These calculated values have been blurred a little, so none is exact

[approximate HSE06] zinc-blende GaAs, Be on Ga's site next to In on Ga's site: pair binding energy at total charge -1 = 0.02 eV